Values estimated by a neural network for possibly hypothetical materials (not simulated directly).

We ran ML-r2SCAN on the (01-15) surface of Ir3Be2C4 in R-3m and found that its surface energy γ is 1.52 J/m2. We ran ML-r2SCAN on Sc₃BaSr₂N₆ (031) in Pmmn and found that its surface energy γ is 0.81 J/m2. We ran ML-r2SCAN on BeCa₄S₅ (210) in I4̄ and found that its surface energy γ is 0.53 J/m2. When CuPdRh (101) in P4/nmm is calculated with ML-r2SCAN, the surface energy γ is 1.97 J/m2.